Task: estimate the ML-r2SCAN+rVV10 result for amorphous Mg45Ga23Ge19Sn13 oxide (remark: a learned potential made the glass).
Answer: density 4.54 g/cm³

Q: What does ML-r2SCAN give for the (01-18) surface of La4Rh9Si5 (R-3m)?
A: The work function is 3.45 eV.

Task: estimate the ML-r2SCAN result for Ta5Si3 on AlP(001).
Answer: interface energy 1.54 J/m²

Task: estimate the ML-r2SCAN result for Ag2Ga4CaLi (Cm).
Answer: plasma frequency 4.78 eV

Task: estimate the ML-r2SCAN with HSE06 band edges result for WC on Ge(111) (remark: this method failed a lab check).
Answer: electron barrier 0.58 eV

Q: What does ML-HSE06 give for AcYCs2O4 (R-3m)?
A: The estimated band gap is 3.92 eV.

Task: estimate the ML-r2SCAN result for the Cd3W/a-SiO2 interface (remark: a learned potential made the glass).
Answer: unrelaxed work of separation 0.16 J/m²

Task: estimate the ML-r2SCAN on a learned potential's paths result for strontium interstitial migration in SrBa2TeO6 (R-3) (ion charge: 1, path: the easiest).
Answer: migration barrier 0.52 eV